Estimates, from a fitted model

For each compound: ML-estimated coefficient of thermal conductivity [W/mK]; ML-estimated polycrystalline Young's modulus [GPa]
tribarium diphosphide (Ba$_{3}$P$_{2}$) (P$\bar{3}$m1): 1.0 41.5
Ca4ErFe3O10: 3.8 151
TmAgSeO: 1.5 94
GdSr$_{4}$B$_{3}$S$_{10}$: 0.9 52
Sr$_{3}$Te$_{3}$Mo$_{2}$O$_{15}$: 1.3 68
AgNaSe (Pnma): 0.69 43.7
Bi$_{4}$La$_{15}$P$_{9}$Se$_{15}$: 1.2 82
Lu0.02Cr0.98AgSe2: 0.51 58
TmSeCl: 3.4 47.2
Cu$_{0.55}$Ag$_{0.4}$GaTe$_{1.8}$S$_{0.2}$: 1.3 58
LiY$_{0.3}$Lu$_{0.7}$F$_{4}$: 3.9 92
AlRbSe$_{2}$: 1.2 22.2
Bi$_{2}$BaGeS$_{6}$: 0.55 48.3
CaFPbBiCr$_{3}$: 1.9 75
Li$_{0.6}$InAg$_{0.4}$Se$_{2}$: 1.1 39.4
cadmium cobaltite (CdCo$_{2}$O$_{4}$): 7.8 169